Formula & Symmetry & Method & Young's modulus E [GPa] \\
\hline
Pb₈Y₄S₇O₇ & P-1 & ML-r2SCAN & 58 \\
ordered Ba₀.₇₅Sr₀.₂₅Zn₂ & P3m1 & ML-r2SCAN & 44.7 \\
Ti(CO₃)₂ (titanium(IV) carbonate) & P2₁/c & ML-r2SCAN & 67 \\
Bi₃SnPd & R3m & ML-r2SCAN+rVV10 & 36.8 \\